Estimates for ideal, clean interfaces

MoP(10-10) with a TaB2(10-12) overlayer; estimated r2SCAN+rVV10; interface separation energy 3.49 J/m^2
antifluorite-type Li2O(110)–Rh(001) interface; estimated r2SCAN+rVV10 (remark: this method failed a lab check: a work of adhesion's change between two substrates); work of interfacial separation per unit area 1.61 J/m^2
ThOSe(001) with a Cu2CdGeTe4(001) overlayer; estimated r2SCAN+rVV10; interface separation energy 0.31 J/m^2
cubic CdS(110) with a TaN(10-10) (P-6m2) overlayer; estimated r2SCAN+rVV10 (remark: this method failed a lab check: work of separation); interface separation energy 0.46 J/m^2
Fm-3m Al(110) on I4/m Nb5Te4(110); estimated r2SCAN+rVV10; interface separation energy 0.83 J/m^2
KLaO2(0001) with a Cr(111) overlayer; estimated r2SCAN+rVV10 (remark: this method failed a lab check: work of separation); interface separation energy 0.38 J/m^2
anti-rutile-type Ti2N(101)–Pd(001) interface; estimated r2SCAN+rVV10 (remark: this method has passed no lab check, and failed one on pairs that react); work of interfacial separation per unit area 4.05 J/m^2
Mg-terminated cubic perovskite-type KMgF3(001)–Zr(0001) interface; estimated r2SCAN+rVV10 (remark: this method failed a lab check: a work of adhesion's change between two substrates); work of interfacial separation per unit area 0.89 J/m^2
KAgO(101) with a SrTl(111) overlayer; estimated r2SCAN+rVV10 (remark: this method failed a lab check: work of separation); interface separation energy 0.85 J/m^2
Zr3Al3C5(0001) with a body-centered cubic W(111) overlayer; estimated r2SCAN+rVV10; interface separation energy 3.27 J/m^2
Fm-3m LaSe(100) on I41/amd Mo2N(001); estimated r2SCAN+rVV10; interface separation energy 1.85 J/m^2
Fe2O3(0001) with a Ni3N(10-11) overlayer; estimated r2SCAN+rVV10 (remark: this method failed a lab check: work of separation); interface separation energy 2.53 J/m^2
Rh2O3(001) with a LiPb(11-20) overlayer; estimated r2SCAN+rVV10 (remark: this method failed a lab check: work of separation); interface separation energy 2.44 J/m^2
AgCuS(100) with a WSi2(101) overlayer; estimated r2SCAN+rVV10 (remark: this method failed a lab check: work of separation); interface separation energy 1.83 J/m^2
TaN(10−11) (ε-TaN type)–RuAl(110) interface; estimated r2SCAN+rVV10 (remark: this method has passed no lab check, and failed one on pairs that react); work of interfacial separation per unit area 3.61 J/m^2
R-3m Ti5Al2C3(0001) on I41/a CaMoO4(001); estimated r2SCAN+rVV10 (remark: this method failed a lab check: work of separation); interface separation energy 3.07 J/m^2